# Neural-network predictions for real and hypothetical materials (not calculations)

AgZn4In (F-43m)
functional: ML-DFT (r2SCAN)
interband contribution to ε2 at 1.25 eV: 66

C1 Cr1 Si2 W1 Y2 (Cm)
functional: ML-DFT (r2SCAN)
total density of states (TDOS) at EF: 0.304 per eV per atom

F5 Ir1 O2 (Immm)
functional: ML-r2SCAN+rVV10
hydrostatic bulk modulus: 13 GPa

Nb6 Pd1 Sc3 Si1 Sr3 (P-3m1)
functional: ML-DFT (r2SCAN)
visible light transmittance of a 10 nm film: 25.6 %

barium selenide (Fm-3m), at 300 K
functional: ML-r2SCAN+rVV10
phonon frequency at which cumulative κ_lat reaches 50% of the total: 61.7 cm-1

C1 Cr2 Se2 Si6 Th4 (P-4m2)
functional: ML-DFT (r2SCAN)
unscreened plasma energy of the conduction electrons: 2.12 eV

In2 O12 S1 Sc4 (R-3), at 300 K
functional: ML-DFT (r2SCAN)
median group velocity vg of the heat carriers: 3.79 km/s

Pt2GeSi (P21/c)
functional: ML-DFT (r2SCAN)
interband contribution to ε2 at 0.5 eV: 35.0

Ca2 Mg3 Ru3 Zn3 (P-62m)
functional: ML-DFT (r2SCAN)
minimum reflectance of the dip: 54.4 %

Na2Li3Ni5F15 (Pnma), at 300 K
functional: ML-r2SCAN+U
anharmonic phonon linewidth as a percentage of phonon frequency (weighted by heat capacity): 3.83

Al9 Ga24 Rh3 V2 (Pc)
functional: ML-DFT (r2SCAN)
elastic modulus c13: 59 GPa

Ge2 Rb4 Se5 (001) (P-1)
functional: ML-r2SCAN+rVV10
occupied surface-state energy relative to the VBM: 0.182 eV